Properties predicted by machine learning (not first-principles results)

ML-r2SCAN run on CsCuZrS3 (#63), absolute temperature 300 K finished: lattice thermal conductivity without isotope scattering = 2.49 W m⁻¹ K⁻¹
ML-r2SCAN run on NaGeBiB2O7 (#1), absolute temperature 300 K finished: lattice thermal conductivity without isotope scattering = 2.01 W m⁻¹ K⁻¹
ML-r2SCAN run on Ba3W2O9 (R-3c), at 300 K finished: lattice thermal conductivity without isotope scattering = 1.43 W m⁻¹ K⁻¹
ML-r2SCAN run on Ba2YbNbO6 (barium ytterbium niobate) (#14), absolute temperature 300 K finished: lattice thermal conductivity without isotope scattering = 2.15 W m⁻¹ K⁻¹
ML-r²SCAN+rVV10 run on Bi2OSe2 (#12), absolute temperature 300 K finished: lattice thermal conductivity without isotope scattering = 2.01 W m⁻¹ K⁻¹
ML-r²SCAN+rVV10 run on Tl3BaCdTa3O14 (#166) finished: isotopically pure average lattice thermal conductivity at 300 K (r2SCAN, BTE) = 2.11 W m⁻¹ K⁻¹
ML-r²SCAN+U run on Ga2Mo4O9 (P-3), at 300 K finished: lattice thermal conductivity without isotope scattering = 14.5 W m⁻¹ K⁻¹
ML-r2SCAN run on Fr3Sr2Pd6F19 (Pnma), at 300 K finished: lattice thermal conductivity without isotope scattering = 0.70 W m⁻¹ K⁻¹
ML-r2SCAN run on GaAl3Sb4 (P-43m) finished: isotopically pure average lattice thermal conductivity at 300 K (r2SCAN, BTE) = 42 W m⁻¹ K⁻¹
ML-r²SCAN+rVV10 run on Fr3SbS3 (#198), absolute temperature 300 K finished: lattice thermal conductivity without isotope scattering = 0.274 W m⁻¹ K⁻¹
ML-r2SCAN run on RbNaCdO2 (C2/c) finished: isotopically pure average lattice thermal conductivity at 300 K (r2SCAN, BTE) = 1.55 W m⁻¹ K⁻¹
ML-r2SCAN run on Na4V3Ge3O12Cl (#218), absolute temperature 300 K finished: lattice thermal conductivity without isotope scattering = 2.71 W m⁻¹ K⁻¹